Provenance: each value below was estimated by a machine-learned model emulating the named method, and none was calculated or measured. Some random noise has been added.

Next is interstitial C next to interstitial Ni in diamond cubic Si (Fd-3m), where ML-HSE06 puts the binding energy (positive if they attract) (between neutral defects) at 1.1 eV.
ML-HSE06 puts the E_bind (positive if bound) for neutral defects for interstitial Al next to interstitial Mn in diamond cubic Si (Fd-3m) at 1.2 eV.
ML-HSE06 | an interstitial aluminum atom held at the vacancy-centred S3V cluster in diamond-cubic Ge (remark: all defects neutral) | incremental interstitial binding energy | about 3.3 eV
With ML-HSE06, the binding energy (positive if they attract) (between neutral defects) for a pair made of a S substitutional on Ge and an Y substitutional on Si in zinc-blende SiGe (F-43m, ordered arrangement of the alloy atoms) is about 3.1 eV.
For an interstitial cobalt atom held at a vacant site bordered by one S in substitutional positions in Si-I, the interstitial detachment energy (cost of moving the added interstitial far from the cluster, all species neutral) expected from ML-HSE06 is about 3.29 eV.
Estimated total association energy (energy released when the vacancy and all dopants come together, all species neutral) for the dopant-decorated vacancy GaTeV in α-Ge (ML-HSE06): 3.27 eV.
The complex binding energy for neutral defects (positive means attraction) obtained with ML-HSE06 for a pair made of vanadium in an interstitial position and an Ag substitutional on Si in zinc-blende Si0.5Ge0.5 (long-range-ordered alloy) is 2.11 eV.
Entry for a defect pair of an interstitial Mn atom and an interstitial H atom in diamond-cubic Ge: ML-HSE06 binding energy (positive if they attract) (between neutral defects) = 2.28 eV.
The value we adopt for the ML-HSE06 binding energy for neutral defects (positive if bound) of the Bi–Cd complex (BiSi–CdSi) in zinc blende Si0.5Ge0.5 (chemically ordered alloy) is about 1.07 eV.
The binding energy (positive means attraction) for neutral defects for Hf on Si's site next to N on Si's site in diamond cubic Si (Fd-3m), according to ML-HSE06, is 1.91 eV.
According to ML-HSE06, the binding energy for neutral defects (positive if bound) for the S-N pair (S_i–N_i) in Si-I equals 1.27 eV.
